Estimated by a model fitted to DFT

Interstitial lithium beside substitutional manganese on the hafnium sublattice in HfZrO4 in Pc (an ordered alloy) was studied in ML-HSE06 (remark: shallow levels aren't counted), where its transition level for +2/+1 relative to the VBM equals 0.88 eV.
Within ML-predicted HSE06, an extra, interstitial Be atom beside a C atom occupying an O site in c-In2O3 (remark: shallow levels aren't counted) is found to have a +4/+2 level, VBM-referenced of 1.88 eV.
A nearest-neighbor pair of interstitial Fe and In replacing a Hf atom in monoclinic HfO2 was studied in ML-HSE06, where its binding energy (positive if they attract) (In_Hf(-1) + Fe_i(+2) → In_Hf–Fe_i(+1)) equals 0.81 eV.
An extra Cu atom between lattice sites directly beside the F-on-Te substitution in zinc-blende CdTe was studied in estimated HSE06 (remark: shallow levels aren't counted), where its position of the +2/0 level above the VBM equals 1.01 eV.
Within surrogate HSE06, the Zn-on-Sc substitution and the Zr-on-Sc substitution side by side in bixbyite Sc2O3 (remark: shallow levels aren't counted) is found to have a +1/0 level, VBM-referenced of 0.8 eV.
Within estimated HSE06, a complex of an As_C substitution and lithium at a carbon site in C in Fd-3m is found to have an association energy for As_C(+1) + Li_C(-2) → As_C–Li_C(-1) of 3.98 eV.
Within estimated HSE06, a nearest-neighbor pair of Sb replacing a Si atom and Al replacing a Si atom in α-quartz SiO2 is found to have a E_B (neutral) of 4.63 eV.
As on Ge's site next to Cu on Ge's site in alpha-quartz GeO2 in P3121 was studied in ML-HSE06, where its fixed-charge binding energy for As_Ge(+1) + Cu_Ge(0) → As_Ge–Cu_Ge(+1) equals 0.58 eV.